Estimates for ideal, clean interfaces

crystal, functional, remark, work of separation W_sep [J/m²]
Pm-3m LaPd3(111) on R-3m B6As(0001), estimated r²SCAN+rVV10, this method failed a lab check: work of separation, 3.1
tetragonal Ag₂ZnSnS₄(103) covered by hexagonal ScB₂(112̄0), estimated r²SCAN+rVV10, this method failed a lab check: work of separation, 2.4
cubic ThTe(110) covered by monoclinic Sr₂Ru₃O₁₀(100), estimated r²SCAN+rVV10, -, 4.5
monoclinic Gd₃BiO₃(100) covered by tetragonal NbIr(100), estimated r²SCAN+rVV10, this method failed a lab check: work of separation, 2.9